* Ba10 Ca1 Sr6 (P3̄1m): ML-r2SCAN compression modulus 9.8 GPa
* O10 Po2 Sn3 (Cmm2): ML-HSE06 electronic dielectric constant 4.73
* O6 Si1 Te1 Zn1 (P6₃cm): ML-HSE06 electronic dielectric constant 3.47
* MgMoO₄ (110) (C2/m)/BaTiO₃ (110) (P4mm): ML-r²SCAN+rVV10 with HSE06 band edges valence-band offset (MgMoO₄ minus BaTiO₃) -0.75 eV
* Ba9 O24 Sc2 Si6 (R3̄): ML-PBEsol predicted Eg 4.47 eV
* amorphous silicon strontium oxynitride (Sr/(Si+Sr) = 0.26, N/(N+O) = 0.49): ML-r²SCAN with HSE06's shift (remark: a learned potential made the glass; this method failed a lab check) predicted band gap energy by the Tauc method 4.88 eV
* interface of SrTiO₃ with SrZr₀.₇₅Sn₀.₂₅O₃ on LaScO₃(001): an ML model of a dielectric-dependent hybrid+SOC (remark: this method failed a lab check) conduction-band offset (SrZr₀.₇₅Sn₀.₂₅O₃ minus SrTiO₃) 2.10 eV
* interface of β-(Al₀.₃₇₅Ga₀.₆₂₅)₂O₃ with β-Al₀.₂₅In₀.₅Ga₁.₂₅O₃ on β-Al₁.₂₅Ga₀.₇₅O₃(010): an ML model of a dielectric-dependent hybrid+SOC (remark: this method failed a lab check) valence-band offset (β-Al₀.₇₅Ga₁.₂₅O₃ minus β-Al₀.₂₅In₀.₅Ga₁.₂₅O₃) -0.21 eV